Calculated results with some random noise added

| formula | space group | case | theory | remark | result |
|---|---|---|---|---|---|
| zircon-type ZrSiO₄ | - | vacancy–aluminum complex (VO–AlSi) | approximate HSE06 | - | ε(1+/0) − Ev 3.31 eV |
| alpha-Al2O3 | R-3c | Ga on Al's site next to Ti on Al's site | approximate HSE06 | - | ε(1-/3-) − Ev 7.77 eV |
| ferroelectric orthorhombic HfO₂ | - | titanium incorporated on the hafnium sublattice (TiHf) | approximate HSE06 | - | ε(1-/2-) − Ev 5.07 eV |
| hexagonal BN | - | silicon–magnesium complex (SiB–MgB) | approximate HSE06 | the host may rearrange around Mg_B–Si_B(-1); the host may rearrange around Mg_B–Si_B(-2) | ε(1-/2-) − Ev 4.53 eV |
| hafnon (HfSiO₄) | - | silicon–lanthanum complex (SiHf–LaHf) | approximate HSE06 | - | ε(0/1-) − Ev 0.99 eV |
| 3C-SiC | No. 216 | phosphorus–oxygen complex (PSi–OC) | approximate HSE06 | - | ε(2+/1+) − Ev 1.1 eV |
| HfZrO₄ | No. 7 | yttrium–tantalum complex (YHf–TaHf), compositionally ordered alloy | approximate HSE06 | - | ε(1+/0) − Ev 0.28 eV |
| α-quartz SiO₂ | No. 154 | boron–boron complex (BSi–BSi) | approximate HSE06 | the host may rearrange around B_Si–B_Si(0) | ε(0/1-) − Ev 3.05 eV |